ML estimates for known or invented materials (not simulated directly).

| crystal | space group | functional | 633 nm reflectance [%] |
|---|---|---|---|
| Mo$_{2}$Ni$_{3}$Fe$_{2}$ | C2/m, No. 12 | ML-DFT-r2SCAN | 62 |
| RhPd2TaGe2 | Pmc21 | ML-DFT-r2SCAN | 53 |